Machine-learning estimates, not calculations

ML-predicted r2SCAN+rVV10 predicts that Ta<sub>2</sub>Se<sub>3</sub>(10-1)/Pr<sub>2</sub>O<sub>2</sub>S(0001) (remark: this method failed a lab check: work of separation) has a work of separation of 0.55 J m-2. ML-predicted r2SCAN+rVV10 gives Pm-3m ZrIr3(100) on R-3c LaCuO3(01-12) a work of separation of 6.1 J m-2. ML-predicted r2SCAN+rVV10 predicts that Au(111)/hexagonal NbN(10-11) has a work of separation of 3.35 J m-2. ML-predicted r2SCAN+rVV10 gives PdCu<sub>3</sub>(100)/YGe(010) a work of separation of 2.84 J m-2. ML-predicted r2SCAN+rVV10 gives Si(100)/InS(100) a work of separation of 1.62 J m-2. ML-predicted r2SCAN+rVV10 gives TbZn(110)/BaO<sub>2</sub>(001) (remark: this method failed a lab check: work of separation) a work of separation of 4.19 J m-2. ML-predicted r2SCAN+rVV10 predicts that Pnma Rb2ZnCl4(010) on Pnma PbBr2(101) has a work of separation of 0.36 J m-2. ML-predicted r2SCAN+rVV10 gives NaCl(100)/BiOCl(001) a work of separation of 0.36 J m-2. ML-predicted r2SCAN+rVV10 gives NiSi(111)/Dy(0001) a work of separation of 3.65 J m-2. ML-predicted r2SCAN+rVV10 gives P42/n Zr3Ge(100) on I-42d CaGeN2(001) (remark: this method failed a lab check: work of separation) a work of separation of 3.48 J m-2. ML-predicted r2SCAN+rVV10 gives I4/mcm TiSb2(101) on P63/mmc MoS2(0001) (remark: this method failed a lab check: work of separation) a work of separation of 0.45 J m-2. ML-predicted r2SCAN+rVV10 gives the W(110)–In<sub>2</sub>O<sub>3</sub>(01−12) (corundum structure) interface (remark: this method failed a lab check: a work of adhesion's change between two substrates) a work of separation of 3.06 J m-2. ML-predicted r2SCAN+rVV10 predicts that the Cr(110)–MoSi<sub>2</sub>(110) (molybdenum disilicide type) interface (remark: this method has passed no lab check, and failed one on pairs that react) has a work of separation of 4.49 J m-2. ML-predicted r2SCAN+rVV10 gives TiAl<sub>3</sub>(101)/LiPb(10-11) a work of separation of 1.81 J m-2. ML-predicted r2SCAN+rVV10 gives Co<sub>2</sub>FeAl(100)/Fe(110) a work of separation of 4.55 J m-2. ML-predicted r2SCAN+rVV10 predicts that ScPt<sub>3</sub>(110)/La<sub>2</sub>Zr<sub>2</sub>O<sub>7</sub>(110) (remark: this method failed a lab check: work of separation) has a work of separation of 1.43 J m-2.